Surrogate-model predictions for materials that may not exist

Q: What does ML-r²SCAN give for a-Ge0.51Ta0.19La0.15Al0.15O1.945 (remark: a learned potential made the glass)?
A: The energy of formation per atom is -2.66 eV/atom.

Q: What does ML-r²SCAN give for a-Si0.71Sr0.16Al0.13O1.775 (remark: a learned potential made the glass)?
A: The energy of formation per atom is -3.03 eV/atom.

Q: What does ML-r2SCAN+D3 give for a-Sb36Se64 (remark: a learned potential made the glass)?
A: The energy of formation per atom is -0.16 eV/atom.

Task: estimate the ML-r2SCAN+D3 result for a-Ge13S19Sb14Si7Te47 (remark: a learned potential made the glass).
Answer: energy of formation per atom -0.10 eV/atom

Task: estimate the ML-r²SCAN result for a-Si0.59Al0.3La0.11O1.795 (remark: a learned potential made the glass).
Answer: energy of formation per atom -3.06 eV/atom

Task: estimate the ML-r2SCAN+D3 result for amorphous As42S58 (remark: a learned potential made the glass).
Answer: energy of formation per atom -0.06 eV/atom

Q: What does ML-r2SCAN+D3 give for amorphous Ge11Si2Se87 (remark: a learned potential made the glass)?
A: The energy of formation per atom is -0.03 eV/atom.

Q: What does ML-r²SCAN give for a-Si0.64Sc0.3Sr0.06O1.79 (remark: a learned potential made the glass)?
A: The energy of formation per atom is -3.16 eV/atom.